ML-r2SCAN meta-GGA gives the (210) surface of Re3Ge (Pm-3n) a vacuum work function of 4.72 eV.